Neither calculated nor measured, every value below is a machine-learned model's estimate of what the named method would find. Some random noise has been added.

Q: What is the ML-predicted r2SCAN+rVV10 separation energy per unit area (after relaxation, impurity kept on the side that minimizes the energy) for Pd(001)/Sr-terminated SrSnO3(010) (orthorhombic perovskite structure) with N at a dose of 1.1e15 cm^-2 between film and substrate (remark: this method failed a lab check: a work of adhesion's change between two substrates)? A: 0.4 J m-2.
ML-predicted HSE06 predicts the binding energy of the complex for neutral pair from neutral constituents (energy cost of separating the pair) for the H_i-Ta_i associate in ZnSe to be 1.9 eV.
As for a single Cu interstitial held at the vacancy-dopant cluster MgV in α-germanium, the trapping energy (energy released when the neutral cluster binds one more neutral interstitial) with ML-predicted HSE06 comes out at 2.61 eV.
If you need the binding energy (positive if they attract) (between neutral defects) for the gold–cobalt complex (Au_Al–Co_i) in corundum (Al2O3), ML-predicted HSE06 gives 6.3 eV.
Note that the ML-predicted r²SCAN interfacial work of separation (both surfaces relaxed, impurity retained by the one that binds it more strongly) for MoO2(-101) (tugarinovite structure) coated with Sn(100), with 3.7 C atoms per square nanometre at the boundary (remark: not checked against measurements) is 0.04 J m-2.
The E$_{bind}$ (neutral pair from neutral constituents, isolated defects minus complex) obtained with ML-predicted HSE06 for Mo on Sn's site next to Ta on Sn's site in rutile SnO2 (P42/mnm) is 1.6 eV.
If you need the segregation energy (final minus initial energy as the dopant leaves the semiconductor interior for the best interface site) for the AgZn (relaxed from COD 9008800)/Si(111) heterointerface hosting interstitial Mn (remark: an idealized interface), ML-predicted r²SCAN gives -1.46 eV.
